non-crystalline 35SnO₂–34ZnO–31SiO₂ (mol%) | ML-r2SCAN (remark: a learned potential made the glass) | low-frequency dielectric constant 10.4
SmBi₃O₆ (R3), (0001) surface plane | an ML model of the study of adsorption in HSE06+D4 (starting from r2SCAN's structures) | HSE06-D4 adsorption energy of NH₃ -0.73 eV
non-crystalline C₆₂Mo₃₈ (density 1.738 g/cm³) | ML-r2SCAN+rVV10 (remark: a learned potential made the glass) | formation energy relative to the pure elements 0.52 eV atom⁻¹
Cu₃SbSe₄ (P4̄3m), (110) surface plane | ML-BEEF-vdW, on RPBE's structures | E_ads of CO (BEEF-vdW) -0.57 eV
amorphous Si34Al28Sc27La11 oxynitride with 26% N | ML-r2SCAN (remark: a learned potential made the glass) | energy of formation (E_form) -2.76 eV atom⁻¹
Si₅H₁₂CuClN₂S (P1̄) | ML-r2SCAN and r2SCAN+rVV10 | optical dielectric constant 3.09
ScGa₃AsP₃ (P4̄3m) | ML-r2SCANh | static dielectric constant ε0 11.8
Mo host with La solute at T = 450 K | ML-r2SCAN | grain boundary segregation free energy -2.15 eV
Lu₂O₂(O₂) (C2/m), Cuᵢ defect | an ML model of the study of a defect (r2SCAN, against HSE06's band edges, with one trapped carrier's self-interaction removed) (remark: further charges may be stable) | mid-gap defect formation energy in the most favourable chemical-potential limit 3.09 eV
TiN (001)/bixbyite-structured In₂O₃ (110) stack | ML-r2SCAN+rVV10 (remark: this method failed a lab check) | work of separation 1.82 J m-2
Hf2V5Ni3 (P-3m1) | ML-r2SCAN, quasi-harmonic to first order | mean linear thermal expansion coefficient at room temperature from r2SCAN 8.5 ppm/°C
1L-WS₂ in contact with IrTe₂ | ML-r2SCAN+rVV10 with HSE06 band edges (remark: this method failed a lab check) | Schottky barrier to the conduction band 1.10 eV
FeSe₂ (101) deposited on ZnGa₂O₄ (100) | ML-r2SCAN+rVV10 with HSE06 band edges | valence band offset of FeSe₂ with respect to ZnGa₂O₄ 3.13 eV
Ba3Fe3NbSi2O14 (P321) | ML-r2SCAN+U (remark: without LO-TO splitting) | highest-frequency Γ mode without LO–TO splitting 988 cm-1
LuSc₂SnTe₅ (R3̄m), (011̄2) surface plane | an ML model of the study of adsorption in HSE06+D4 (starting from r2SCAN's structures) | energy of adsorption of oxygen from D4-corrected HSE06 -0.88 eV
Ru₁₀Pt₃C₂O₃₀ (P4₂/mnm) | ML-r2SCAN, quasi-harmonic to first order | mean linear thermal expansion coefficient at room temperature from r2SCAN 4.2 ppm/°C
Al (001)/ZnAl₂O₄ (001) stack | ML-r2SCAN+rVV10 (remark: this method failed a lab check) | work of separation 1.08 J m-2
C₆H₄S₂O (P2₁/c) | ML-r2SCAN+rVV10 | effective mass of electrons 4.2 m₀
Ba₃MgSb₂O₉ (P6₃/mmc), N_O defect | ML-HSE06 (remark: further charges may be stable) | ε(+/0) − Ev 0.78 eV
YHI₂ (P6₃/mmc), (0001) surface plane | ML-r2SCAN+rVV10 | ionization energy 6.30 eV
Au (gold) (P6₃/mmc), (0001) surface plane | ML-RPBE | Ead of H using RPBE 0.34 eV
BeZnS₂ (Pmc2₁), Zn_S defect | ML-r2SCAN with HSE06 band edges (remark: further charges may be stable) | ε(+/0) − Ev 2.38 eV
CaP (101̄0)/CdTe (110) stack | ML-r2SCAN+rVV10 (remark: this method failed a lab check) | work of separation 0.97 J m-2
non-crystalline Hf₀.₈₄Sr₀.₁₆O₁.₁₄₁N₀.₄₆₆ | ML-r2SCAN+rVV10 (remark: a learned potential made the glass) | mass density 8.85 g/cm³
GaAsSb (62.5% Sb)/AlSb heterojunction, coherently strained to (001)-oriented InP | ML-HSE06+SOC (remark: this method failed a lab check) | conduction band offset of AlSb with respect to GaAs₀.₃₇₅Sb₀.₆₂₅ 0.27 eV
film of Al (111) on CaO (100), coincidence cell 2 | ML-r2SCAN+rVV10 with HSE06 band edges (remark: this method failed a lab check) | Schottky barrier to the conduction band 1.50 eV
Na (110)/Sn-terminated CaSnO₃ (010) stack | ML-r2SCAN+rVV10 with HSE06 band edges | Schottky barrier to the conduction band 0.34 eV
Sc3NbN4 (P63/mmc) | ML-HSE06 | predicted band gap 0.31 eV
Eu₂H₂BrCl (R3m), (011̄2) surface plane, from the bulk band edges | ML-HSE06 | ionization energy 3.60 eV
1L-ZrS₂ in contact with Zr (101̄0) | ML-r2SCAN+rVV10 with HSE06 band edges (remark: this method failed a lab check) | Schottky barrier to the conduction band 0.61 eV
AgScW2O8 (P1) | ML-r2SCAN | effective mass of electrons 2.71 m₀
LuNbO3 (P-1) | ML-r2SCAN | hole mass 1.40 m₀